Estimated by a model fitted to DFT

{"formula": "Tl(0001)/C40-structured NbSi2(0001)", "xc": "surrogate r²SCAN+rVV10", "remark": "this method has passed no lab check, and failed one on pairs that react", "reversible work per unit area to separate the interface into two free surfaces [J/m2]": 1.51}
{"formula": "cubic TiN(100) on a trigonal CaMg2As2(0001) substrate", "xc": "surrogate r²SCAN+rVV10", "remark": "this method failed a lab check: work of separation", "work per unit area to separate the interface into two free surfaces [J/m2]": 0.81}
{"formula": "P42/mnm Ti2N(111) on P63/mmc Dy(0001)", "xc": "surrogate r²SCAN+rVV10", "work per unit area to separate the interface into two free surfaces [J/m2]": 3.03}
{"formula": "cubic HoRh(100) on a cubic InSb(100) substrate", "xc": "surrogate r²SCAN+rVV10", "remark": "this method failed a lab check: work of separation", "work per unit area to separate the interface into two free surfaces [J/m2]": 2.93}